Surrogate-model predictions

| compound | theory | remark | work of separation [J/m²] |
|---|---|---|---|
| strontium disulfide (001) deposited on sodium telluride (111) | ML-estimated r²SCAN+rVV10 | - | 0.28 |
| silver chloride (100) deposited on Cu2CdGeTe4(001) | ML-estimated r²SCAN+rVV10 | - | 0.53 |
| Fm-3m TbTe(100) on Fm-3m VH2(111) | ML-estimated r²SCAN+rVV10 | - | 1.03 |
| Fm-3m ScB12(110) on Cmcm Pd3S(110) | ML-estimated r²SCAN+rVV10 | - | 3.27 |
| vanadium(110) deposited on zinc orthostannate (010) [spinel (110)] | ML-estimated r²SCAN+rVV10 | this method failed a lab check: work of separation | 4.75 |
| MgCu2(111) deposited on Ti3InN(111) | ML-estimated r²SCAN+rVV10 | - | 3.41 |
| F-43m ScPtSb(100) on Fm-3m NaCl(100) | ML-estimated r²SCAN+rVV10 | - | 0.36 |
| YZn(100) deposited on lithium(110) | ML-estimated r²SCAN+rVV10 | - | 1.71 |